Surrogate-model predictions

Within ML-estimated r²SCAN, Co migration by the interstitial mechanism in Al2O3 (R-3c) (corundum, charge 0) is found to have a migration barrier of 1.77 eV.